Machine-learning estimates, not calculations

With estimated HSE06, we obtain for Ag on Ga's site next to Hf on Ga's site in β-Ga2O3 (remark: shallow levels aren't counted) a +1/0 thermodynamic level (from VBM) of 1.11 eV.

Calculations on a complex of the P_Be substitutional defect and the Be vacancy at nearest-neighbour separation in wurtzite BeO with ML-predicted HSE06 (remark: shallow levels aren't counted) yield a thermodynamic -1/-3 level above the valence band of 7.68 eV.

Calculations on the 1NN complex of interstitial Fe with As on the N sublattice in wurtzite AlN with ML-estimated HSE06 (remark: shallow levels aren't counted) yield a ε(+2/+1) above the valence band maximum of 1.61 eV.

Calculations on a Mn interstitial beside a Ta atom occupying a Hf site in Hf0.5Zr0.5O2 in hafnia's polar orthorhombic form, with Hf and Zr in alternate (001) planes with surrogate HSE06 (remark: shallow levels aren't counted) yield a (+1/0) level measured from the valence band maximum of 4.14 eV.

With ML-estimated HSE06, we obtain for interstitial C as a nearest neighbour of one Ag atom in place of a host Si atom in diamond cubic Si [Fd-3m] (remark: shallow levels aren't counted) a ε(-1/-2) − E_V of 1.14 eV.

With surrogate HSE06, we obtain for substitutional Cl on the O site directly beside the Nb_Zr substitutional defect in monoclinic ZrO2 (remark: shallow levels aren't counted) a +4/+2 level relative to the VBM of 0.39 eV.

Calculations on F on O's site next to K on Zn's site in InGaZnO4 [P2/m] (an ordered alloy) with ML-predicted HSE06 (remark: shallow levels aren't counted) yield a thermodynamic +1/0 level above the valence band of 0.41 eV.

With ML-HSE06, we obtain for substitutional S on the O site in the first coordination shell of S on the O sublattice in hafnon, HfSiO4 (remark: shallow levels aren't counted) an energy of the +2/0 transition above the valence band top of 2.38 eV.

Calculations on C on O's site next to Re on Si's site in α-quartz SiO2 [P3221] with ML-HSE06 (remark: shallow levels aren't counted) yield an energy of the +1/0 transition above the valence band top of 3.99 eV.

Calculations on an indium atom occupying a silicon site paired with scandium on the carbon site in 4H-SiC with surrogate HSE06 (remark: shallow levels aren't counted) yield a transition level for -1/-2 relative to the VBM of 2.6 eV.

Calculations on a complex of an extra, interstitial C atom and a F interstitial in C [Fd-3m] with estimated HSE06 (remark: shallow levels aren't counted) yield a transition level for -1/-2 relative to the VBM of 5.14 eV.

Calculations on the Sn_Hf substitutional defect directly beside substitutional N on the O site in m-HfO2 with ML-estimated HSE06 (remark: shallow levels aren't counted) yield a location of ε(+3/+2) above the valence band edge of 1.4 eV.

Calculations on the Ca_In-Ga_In complex in bixbyite In2O3 with ML-predicted HSE06 (remark: shallow levels aren't counted) yield a ε(+1/0) above the valence band maximum of 0.42 eV.

Calculations on the F_Te substitutional defect and the Al_Cd substitutional defect on neighbouring sites in zinc-blende CdTe with estimated HSE06 (remark: shallow levels aren't counted) yield a ε(+2/0) − E_V of 1.12 eV.

With ML-estimated HSE06, we obtain for a nearest-neighbor pair of an In_Ge substitution and Ca on the Ge site in quartz-type GeO2 (remark: shallow levels aren't counted) a ε(+1/0) referenced to the valence band edge of 1.08 eV.

With ML-predicted HSE06, we obtain for the La_Ca-Si_Ca complex in fluorite CaF2 (remark: shallow levels aren't counted) a transition level above valence band (-2/-3) of 9.08 eV.

Calculations on Na on the Mg sublattice as a nearest neighbour of one Cu atom in an interstitial position in MgO [Fm-3m] with ML-HSE06 (remark: shallow levels aren't counted) yield a +2/+1 level relative to the VBM of 0.79 eV.

With ML-estimated HSE06, we obtain for a nearest-neighbor pair of nickel substituting for aluminum and gallium at an aluminum site in α-Al2O3 (remark: shallow levels aren't counted) a -1/-2 charge-state transition energy above the VBM of 6.74 eV.

Calculations on the Ti_W substitutional defect directly beside a single Be atom replacing W in bulk 2H-WSe2 with surrogate HSE06 (remark: shallow levels aren't counted) yield a transition level above valence band (0/-1) of 0.09 eV.

Calculations on S on N's site next to interstitial F in wurtzite GaN [P63mc] with surrogate HSE06 (remark: shallow levels aren't counted) yield a transition level above valence band (+2/0) of 0.26 eV.

Calculations on the Zr-on-Si substitution immediately neighbouring substitutional O on the N site in β-Si3N4 with surrogate HSE06 (remark: shallow levels aren't counted) yield a ε(-1/-3) − E_V of 4.64 eV.

Calculations on a complex of Ag on the In site and a P atom occupying an In site in zinc-blende InP [F-43m] with ML-predicted HSE06 (remark: shallow levels aren't counted) yield a +1/0 level, VBM-referenced of 0.15 eV.

With ML-HSE06, we obtain for one Mn atom in place of a host La atom next to substitutional Al on the La site in A-La2O3 (remark: shallow levels aren't counted) a transition level above valence band (-2/-3) of 4.9 eV.

With estimated HSE06, we obtain for aluminum on the tin site paired with a Hf_Sn substitution in romarchite (SnO) (remark: shallow levels aren't counted) a +1/0 level relative to the VBM of 0.26 eV.

Calculations on Cd replacing a Ga atom next to Si in place of one As atom in zinc-blende GaAs [F-43m] with ML-estimated HSE06 (remark: shallow levels aren't counted) yield a E(-1/-2) − E_VBM of 0.53 eV.

Calculations on Cd substituting for B paired with Nb substituting for B in zinc-blende BAs with ML-estimated HSE06 (remark: shallow levels aren't counted) yield a E(0/-1) − E_VBM of 1.49 eV.

Calculations on a nearest-neighbor pair of Y replacing a Ge atom and In in place of one Ge atom in diamond-cubic Ge [Fd-3m] with ML-HSE06 (remark: shallow levels aren't counted) yield a -1/-2 thermodynamic level (from VBM) of 0.53 eV.

Calculations on substitutional Ca on the Sn site adjacent to B substituting for Sn in rutile SnO2 with ML-estimated HSE06 (remark: shallow levels aren't counted) yield a -1/-2 level relative to the VBM of 1.65 eV.

Calculations on the Be_Sr-Cl_i pair in tetragonal SrTiO3 [I4/mcm] with ML-estimated HSE06 (remark: shallow levels aren't counted) yield a ε(+1/0) referenced to the valence band edge of 1.63 eV.